Estimates, from a fitted model

Table. ML-estimated melting temperature T_m [kelvins].
NaBaF3 | 1278
LaIn2 | 1544
TlNi | 1100
LaCrPt | 1559
Cs6PbO5 | 925
V0.69Ti0.31 | 1728
Ca12Bi9H15WC10 | 937
K6Ta1.1Nb2.9S25 | 882
Y0.09Se2.91Ga2 | 1264
ErNO4 | 1180
K2MgGe5O12 | 1389
CuAs5F27 | 370
Er2In6SnS14 | 1289
ZrB | 2499
Ga9S14 | 1401
SbHCSe | 551
LiSb | 800
K2SiPbO4 | 1200
Ag2.1As0.2S0.8 | 1035
Si5O(AsO4)6 | 1258
CaZn(CN2)2 | 1211
YbNi | 1197
LaCd2 | 1227
SnRu (Pm-3m) | 1784